Rough figures, taken from calculations and perturbed at random

HfO2 (Pca21), N on O's site next to Y on Hf's site by approximate HSE → association energy (isolated defects minus complex) for (N(O)–Y(Hf))²⁻ from N(O)¹⁻ + Y(Hf)¹⁻ -0.12 eV